Crystal & Space group & Case & Method & Remark & Result \\
\hline
TmHS & P-6m2 & (10-13) surface & ML-r2SCAN+rVV10 & - & specific surface energy 1.48 J m-2 \\
Au$_8$Rh$_2$In$_2$ZnSc$_5$ & P4/mmm & - & ML-DFT-r2SCAN & - & predicted bandgap energy 0.00 eV \\
Pd$_3$Sc & P$\bar{1}$ & - & ML-DFT-r2SCAN & without LO-TO splitting & highest Γ-point phonon frequency 235 1/cm \\
Al$_{10}$Mn & Fd$\bar{3}$m & (211) surface plane & ML-DFT-r2SCAN & - & specific surface energy 1.12 J m-2 \\
Bi$_2$Ca$_2$S$_5$ & P4$_2$/ncm & - & ML-HSE06+D3 & - & predicted bandgap energy 1.04 eV \\
WSr & Pmma & single Sr ↔ W site swap, charge: 0 & ML-DFT-r2SCAN & - & total energy change on exchanging the positions of two nearby atoms 3.53 eV \\
La$_3$NaSiS$_7$ & P6$_3$ & (11$\bar{2}$0) surface plane & ML-DFT-r2SCAN & - & specific surface energy 0.76 J m-2 \\
Bi$_6$ZnO$_{16}$Cr$_2$ & C2 & - & ML-DFT-r2SCAN & - & hole effective mass 6.1 m_e \\